amorphous AlTaHfO<sub>x</sub> (Al:Ta:Hf = 74:13:13) / ML-r²SCAN with HSE06's shift (remark: a learned potential made the glass; this method failed a lab check) / refractive index at 633 nm 1.82
amorphous InGaWO<sub>x</sub> (In:Ga:W = 67:25:8) / ML-r²SCAN with HSE06's shift (remark: a learned potential made the glass; this method failed a lab check) / refractive index at 633 nm 2.07
amorphous Hf-Si-Mg-Al-O-N (cation ratio Hf:Si:Mg:Al = 62:19:13:6, N/(N+O) = 0.05) / ML-r²SCAN with HSE06's shift (remark: a learned potential made the glass; this method failed a lab check) / refractive index at 633 nm 1.96
amorphous Si-Y-O-N (cation ratio Si:Y = 79:21, N/(N+O) = 0.5) / ML-r²SCAN with HSE06's shift (remark: a learned potential made the glass; this method failed a lab check) / refractive index at 633 nm 1.88
amorphous Si<sub>0.358</sub>B<sub>0.478</sub>N<sub>0.164</sub>:H (33 at.% H, mass density 2.011 g cm⁻³) / ML-r²SCAN with HSE06's shift (remark: a learned potential made the glass; this method failed a lab check) / refractive index at 633 nm 2.9
amorphous Ti-Si-Sr-O-N (cation ratio Ti:Si:Sr = 52:39:9, N/(N+O) = 0.49) / ML-r²SCAN with HSE06's shift (remark: a learned potential made the glass; this method failed a lab check) / refractive index at 633 nm 2.30
amorphous Si34H47C19 at 2.078 g/cm³ / ML-r²SCAN with HSE06's shift (remark: a learned potential made the glass; this method failed a lab check) / refractive index at 633 nm 2.45
amorphous Zn64Cu36 oxynitride with 42% N / ML-r²SCAN with HSE06's shift (remark: a learned potential made the glass; this method failed a lab check) / refractive index at 633 nm 2.32